Formula	Symmetry	Case	Method	Lattice thermal conductivity without isotope scattering [W/(m·K)]
Ag7CuGe4Se4S8	P1, #1	for T = 300 K	ML-r2SCAN+rVV10	0.32